crystal & method & remark & n-type Schottky barrier [eV] \\
\hline
monoclinic ZrO$_2$ (111) with a Ti (10-10) overlayer & ML-r2SCAN+rVV10 with HSE06 band edges & this method failed a lab check & 0.86 \\
La$_2$Hf$_2$O$_7$ (110) with a hexagonal YSi$_2$ (10-10) overlayer & ML-r2SCAN+rVV10 with HSE06 band edges & this method failed a lab check & 1.95 \\
Pm-3m MgAu(111) on F-43m HgS(110) & ML-r2SCAN+rVV10 with HSE06 band edges & this method failed a lab check & -0.62 \\
Si$_2$CN$_4$ (100) with a Pd$_5$B$_2$ (201) overlayer & ML-r2SCAN+rVV10 with HSE06 band edges & this method failed a lab check & 3.53 \\
SnS$_2$ (0001) with a Zr$_2$Si (101) overlayer & ML-r2SCAN+rVV10 with HSE06 band edges & this method failed a lab check & 0.54 \\
ScF$_3$ (110) with a Nb$_3$Si$_2$ (100) overlayer & ML-r2SCAN+rVV10 with HSE06 band edges & this method failed a lab check & 1.80 \\
P42/nmc Nb4O5(201) on I-42d ZnSnSb2(100) & ML-r2SCAN+rVV10 with HSE06 band edges & this method failed a lab check & 0.31 \\
Fm-3m Ag(110) on I4/mmm Ca4Bi2O(001) & ML-r2SCAN+rVV10 with HSE06 band edges & this method failed a lab check & 0.61 \\
Ag$_2$SO$_4$ (001) with a Ta$_2$GaC (0001) overlayer & ML-r2SCAN+rVV10 with HSE06 band edges & this method failed a lab check & 0.76 \\
KMgH$_3$ (110) with a NbGa$_3$ (001) overlayer & ML-r2SCAN+rVV10 with HSE06 band edges & this method failed a lab check & 0.73 \\
Ba$_2$ZrS$_4$ (001) with a WSi$_2$ (001) overlayer & ML-r2SCAN+rVV10 with HSE06 band edges & this method failed a lab check & -0.66 \\
AgGaSe$_2$ (110) with a Ta (110) overlayer & ML-r2SCAN+rVV10 with HSE06 band edges & this method failed a lab check & -0.09 \\